About these data: all values are estimated by a machine-learned model of the named method and are neither calculated nor measured. Some random noise has been added.

The ML-estimated DFT-r2SCAN functional places the interfacial segregation energy for Al2Si2O7 on Ge(001) with an interstitial Ni atom at the interface (remark: an idealized interface; a learned potential made the glass) at about -0.9 eV.
The ML-estimated DFT-HSE06 pair binding energy (neutral charge states, negative if unbound) for a single La atom replacing Mo immediately neighbouring Ta occupying one Mo site in monolayer MoSe2 is 0.6 eV.
ML-estimated DFT-HSE06 puts the association energy (positive = bound) for neutral defects for a defect pair of a Ge atom occupying a Ga lattice site and Hf in an interstitial position in zinc-blende gallium(III) antimonide (F-43m) at about 0.5 eV.
ML-estimated DFT-HSE06 | a complex of substitutional Be and substitutional F (Be_Ge–F_Ge) in Ge | pairing energy for neutral defects (positive = bound) | 1.22 eV
For Ag(111) deposited over 9.4 atoms/nm² of O on Ta2O5(100) (remark: this method failed a lab check: a work of adhesion's change between two substrates), we find the ML-estimated r2SCAN+rVV10 work of separation after relaxation to be about 0.36 J/m2.
With the ML-estimated DFT-r2SCAN functional, the interface segregation energy (lowest-energy interface site minus semiconductor bulk site) for one Te atom in place of a host Si atom where ErLaO3 meets Si(001) (remark: an idealized interface; a learned potential made the glass) works out to -1.1 eV.
ML-estimated r2SCAN+rVV10 predicts the work of separation for Zn(0001) on W2C(101) with Cl at 1/4 monolayer coverage trapped beneath the film (remark: this method has passed no lab check, and failed one on pairs that react) to be 1.2 J/m2.
Evaluating the association energy (neutral defects, energy cost of separating the pair) for the complex formed by Cr at an interstitial site and Nb at an interstitial site (Cr(i)–Nb(i)) in beta-gallium oxide with ML-estimated DFT-HSE06 gives 0.4 eV.
In ML-estimated r2SCAN+rVV10, the relaxed adhesion energy (work per area to split the interface, minimized over which surface keeps the impurity) associated with Ag(111) bonded to rock salt-structured TaN(001) with N at a dose of 8.5e14 cm^-2 in between (remark: this method has passed no lab check, and failed one on pairs that react) is 1.41 J/m2.
For reference, the ML-estimated DFT-HSE06 binding energy (positive if they attract) (between neutral defects) for the (Ti_i–Co_N) defect complex in Si2N2O (#36) is 3.6 eV.
Estimated binding energy of the complex for neutral pair from neutral constituents (positive if bound) for the complex formed by Hf incorporated on the Ge sublattice and the Sc interstitial in zinc blende SiGe (F-43m, cubic, ordered alloy) (ML-estimated DFT-HSE06): about 1.5 eV.
